At the ML-DFT-r2SCAN level, ZrAgAl in P-4m2 shows a transverse elastic wave velocity vt of 2.9 km s⁻¹.
According to ML-DFT-r2SCAN, SbB3O6 in Cmc21 has a transverse elastic wave velocity vt of 3.8 km s⁻¹.
At the ML-r2SCAN+U+rVV10 level, GeBr2 in R-3m shows a transverse elastic wave velocity vt of 1.5 km s⁻¹.
At the ML-DFT-r2SCAN level, Bi2Mg2F7 in Fd-3m shows a transverse elastic wave velocity vt of 2.2 km s⁻¹.
At the ML-DFT-r2SCAN level, MgSrSnO4 in Cmcm, #63 shows a transverse elastic wave velocity vt of 3.6 km s⁻¹.
According to ML-r2SCAN+rVV10, CsTbSe2 in P6_3/mmc, #194 has a transverse elastic wave velocity vt of 2.0 km s⁻¹.
According to ML-DFT-r2SCAN, Ca3Ga2Si4O14 in C2 has a transverse elastic wave velocity vt of 3.9 km s⁻¹.
According to ML-DFT-r2SCAN, SrMg3Mn3Cr2Te12 in P3m1, #156 has a transverse elastic wave velocity vt of 1.7 km s⁻¹.
According to ML-DFT-r2SCAN, GeRu7O16 in Immm, #71 has a transverse elastic wave velocity vt of 4.1 km s⁻¹.
At the ML-DFT-r2SCAN level, ordered Sr0.5Ca0.5Hf2Ga4 in P-42m, #111 shows a transverse elastic wave velocity vt of 2.4 km s⁻¹.
According to ML-r2SCAN+rVV10, Al10Cu2Si5Hg3As20 in I2_12_12_1, #24 has a transverse elastic wave velocity vt of 2.7 km s⁻¹.
According to ML-r2SCAN+rVV10, PbMnSn2Se4 in Cmcm, #63 has a transverse elastic wave velocity vt of 1.6 km s⁻¹.
According to ML-r2SCAN+rVV10, Rb3PSe4 in Pnma, #62 has a transverse elastic wave velocity vt of 1.5 km s⁻¹.
At the ML-DFT-r2SCAN level, Zr3NbO in Pm-3m, #221 shows a transverse elastic wave velocity vt of 3.1 km s⁻¹.
According to ML-DFT-r2SCAN, SrPb3O4 in P-62c, #190 has a transverse elastic wave velocity vt of 1.5 km s⁻¹.
According to ML-DFT-r2SCAN, YbAu2 in Fd-3m, #227 has a transverse elastic wave velocity vt of 1.5 km s⁻¹.